Estimated by a model fitted to DFT

P21/c Ca3WO6(10-1) on Pnma Sb2Se3(100)
functional: ML-estimated r2SCAN+rVV10
work of separation W_sep: 0.4 J m⁻²

Pm-3n Nb3Pt(111) on Fm-3m ZrO2(111)
functional: ML-estimated r2SCAN+rVV10
remark: this method failed a lab check: work of separation
work of separation W_sep: 2.1 J m⁻²

rhombohedral Al2O3(11-23) covered by rock-salt PaN(100)
functional: ML-estimated r2SCAN+rVV10
remark: this method failed a lab check: work of separation
work of separation W_sep: 1.8 J m⁻²

cubic LaPt2(111) covered by orthorhombic LaRh(010)
functional: ML-estimated r2SCAN+rVV10
work of separation W_sep: 2.1 J m⁻²